Predictions of a model fitted to DFT for known or invented materials (not simulated directly).

Q: What does an ML model of the study of a defect (r2SCAN, against HSE06's band edges, with one trapped carrier's self-interaction removed) give for P in an interstitial position in orthorhombic Bi2MoO6 (Aea2, #41) (remark: further charges may be stable)?
A: The formation energy of the defect with the Fermi level at mid-gap, under growth conditions that favour it is -0.55 eV.

Task: estimate the ML model of the study of a defect (r2SCAN, against HSE06's band edges) result for Ni substituting for Zn in hexagonal Zn2Ru3O8 (P63mc, #186) (remark: further charges may be stable).
Answer: formation energy of the defect with the Fermi level at mid-gap, under growth conditions that favour it 0.13 eV